Machine-learning estimates, not calculations

[surrogate HSE06] beta-gallia (space group C2/m, no. 12), (Te_O–Mg_Ga) defect complex (remark: shallow levels aren't counted): transition level above valence band (+4/+3) = 0.53 eV
[ML-estimated HSE06] monoclinic hafnium dioxide (space group P21/c, no. 14), (Fe_i–La_Hf) defect complex (remark: shallow levels aren't counted): transition level above valence band (+1/0) = 2.61 eV
[ML-predicted HSE06] hexagonal lanthanum(III) oxide (space group P-3m1, no. 164), (Cr_i–Ta_La) defect complex (remark: shallow levels aren't counted): transition level above valence band (+6/+5) = 1.19 eV
[ML-estimated HSE06] α-quartz silicon dioxide (space group P3221, no. 154), vanadium in an interstitial position adjacent to C on the Si site (remark: shallow levels aren't counted): transition level above valence band (-1/-2) = 7.43 eV
[ML-HSE06] wurtzite GaN (space group P63mc), interstitial Be next to interstitial H (remark: shallow levels aren't counted): transition level above valence band (+3/+1) = 1.44 eV
[surrogate HSE06] ordered Hf0.5Zr0.5O2 (space group Pc, no. 7), (Ta_Zr–F_O) defect complex, an ordered alloy (remark: shallow levels aren't counted): transition level above valence band (+1/0) = 4.9 eV
[estimated HSE06] h-boron nitride, (S_N–F_N) defect complex (remark: shallow levels aren't counted): transition level above valence band (+1/0) = 4.12 eV
[estimated HSE06] diamond cubic silicon (space group Fd-3m, no. 227), (O_i–Ru_Si) defect complex (remark: shallow levels aren't counted): transition level above valence band (+1/0) = 0.7 eV
[ML-HSE06] bixbyite indium sesquioxide, (O_i–Be_In) defect complex (remark: shallow levels aren't counted): transition level above valence band (+1/0) = 1.37 eV
[ML-predicted HSE06] monoclinic ZrO2 (space group P21/c), Si on O's site next to Ti on Zr's site (remark: shallow levels aren't counted): transition level above valence band (0/-2) = 3.37 eV
[ML-estimated HSE06] 4H-SiC (space group P63mc), Cd on C's site next to S on C's site (remark: shallow levels aren't counted): transition level above valence band (+2/+1) = 0.72 eV
[ML-estimated HSE06] theta-Al2O3 (space group C2/m), Hf on Al's site next to Ta on Al's site (remark: shallow levels aren't counted): transition level above valence band (-1/-2) = 6.53 eV